However they are worded, all statements below give machine-learned estimates of the named method's results, not calculations or measurements. Some random noise has been added.

The table lists the surrogate r2SCAN+rVV10 relaxed film-substrate work of separation for Cr(110)/rock salt-type TaC(110) with 9.5e14 C atoms per square centimetre between film and substrate (remark: this method has passed no lab check, and failed one on pairs that react) as 3.90 J m-2.
Method: surrogate HSE; property: binding energy of the complex for neutral defects (positive means attraction); structure: Ag at an interstitial site adjacent to In-site Re in zinc-blende indium phosphide (F-43m); value: 0.61 eV.
At the surrogate r2SCAN+rVV10 level, the work of adhesion (energy per area to part the interface into relaxed surfaces, leaving the impurity where the energy is lower) for Ag(001) on anti-rutile-type Ti2N(101) with 6.4e14 atoms/cm² of C where the two meet (remark: this method has passed no lab check, and failed one on pairs that react) is 1.8 J m-2.
We report the surrogate r²SCAN segregation energy for the Sb-on-Si substitution at the interface between V and SiGe(001) (remark: an idealized interface) as about -0.9 eV.
According to surrogate r²SCAN, the interfacial dopant segregation energy for interstitial Cl in the interfacial region of a-Ga2O3/Si3Ge(001) (remark: an idealized interface; a learned potential made the glass) equals -2.37 eV.
Method: surrogate HSE; property: binding energy of the complex (neutral defects, positive = bound); structure: a Sr–Pd defect pair (Sr$_{\mathrm{Ge}}$–Pd$_{\mathrm{Ge}}$) in zinc-blende SiGe (long-range-ordered alloy); value: about 1.0 eV.
Our surrogate r²SCAN estimate of the relaxed interfacial work of separation for Mg(0001) deposited over B at a dose of 9.2e14 cm^-2 on V-terminated A15-type V3Si(001) (remark: not checked against measurements) is 2.2 J m-2.
